Within ML-DFT (r2SCAN), CoTmSi [P4/nmm] is found to have a plasma frequency of 2.8 eV.

MoAu2Pd2Se5 [P4/mmm] was studied in ML-r2SCAN+rVV10, where its heat of formation equals -0.2 eV atom⁻¹.

Within ML-DFT (r2SCAN), SnTe3 [C2/m] is found to have an electron-phonon resistivity at 300 K of 39 μΩ cm.

Within ML-DFT (r2SCAN), Al7La8SiO24(10-1) surface [P-1] is found to have a surface energy γ of 1.4 J/m².

CdBBr4 [P-1] was studied in ML-hybrid DFT (HSE06), where its predicted band gap equals 4.0 eV.

ZrSiSe/1L-PdS2 was studied in ML-r2SCAN+rVV10 with HSE06 band edges (remark: this method failed a lab check), where its Φ_Bn equals 0.9 eV.

RhNbTa(112) surface [I4mm] was studied in ML-BEEF-vdW, on RPBE's structures, where its BEEF-vdW oxygen adsorption energy E_ads equals -2.4 eV.

body-centered cubic Nb (110) grown on orthorhombic ScAlO3 (100) was studied in ML-r2SCAN+rVV10 (remark: this method failed a lab check), where its interface separation energy equals 2.1 J/m².

Within ML-DFT (r2SCAN), Hf3Sc12TaOs2N4 [Fd-3m] is found to have an electron-phonon resistivity at 300 K of 161 μΩ cm.

C_{Nb} in ordered LiTa0.5Nb0.5O3 [R3] was studied in ML-r2SCAN with HSE06 band edges (remark: further charges may be stable), where its (1+/0) defect level above the top of the valence band equals 1.7 eV.

Within an ML model of a dielectric-dependent hybrid+SOC, LaAl0.75Sc0.25O3/LaAlO3, strained to LaGa0.5Sc0.5O3 (001) (remark: this method failed a lab check) is found to have a ΔE_c (LaAlO3 relative to LaAl0.75Sc0.25O3) of -0.5 eV.

Within ML-DFT (r2SCAN), Sr2Pd3As3 [Cmcm] is found to have a plasma frequency of 3.1 eV.

cubic Ir (110) grown on antifluorite Na2Te (111) was studied in ML-r2SCAN+rVV10 (remark: this method failed a lab check), where its interface separation energy equals 1.4 J/m².

Within an ML model of the study of a defect (r2SCAN+rVV10, against HSE06's band edges), N on S's site in PdGeS3 [C2/m] (remark: further charges may be stable) is found to have a defect formation energy at mid-gap under the most favorable growth conditions of 3.0 eV.

Within ML-hybrid DFT (HSE06), Na2PdLiF7 [Imma] is found to have an electronic contribution to the dielectric constant of 2.2.

Cr3P4Cl16 [Cccm] was studied in ML-r2SCAN+U+rVV10, where its predicted band gap equals 2.1 eV.

a TiZn3/CdTe (110) Schottky junction was studied in ML-r2SCAN with HSE06 band edges (remark: this method failed a lab check), where its Φ_Bn equals 0.1 eV.

Within ML-hybrid DFT (HSE06), RuBaF6 [Fm-3m] is found to have an electronic contribution to the dielectric constant of 2.0.

SnTeF [C2/m] was studied in ML-r2SCAN+rVV10, where its bulk modulus B_0 equals 21 GPa.

Within ML-DFT (r2SCAN), a CuAl/diamond (100) Schottky junction is found to have an interface energy per unit area of 3.9 J/m².

Within ML-r2SCAN+rVV10 with HSE06 band edges, Li_{Ca} in anti-Ruddlesden–Popper Bi2Ca4O (in the growth environment that most promotes this defect) (remark: further charges may be stable) is found to have a formation energy for E_F in the middle of the band gap of -0.1 eV.

FeTa2Sc(01-12) surface [R-3m] was studied in ML-DFT (r2SCAN), where its surface energy γ equals 2.1 J/m².

Sr2BiAlO6 [P2] was studied in ML-r2SCAN+rVV10, where its predicted band gap equals 1.5 eV.

Within ML-r2SCAN+rVV10, cubic InAs (110) grown on trigonal BaZnO2 (0001) (remark: this method failed a lab check) is found to have an interface separation energy of 1.2 J/m².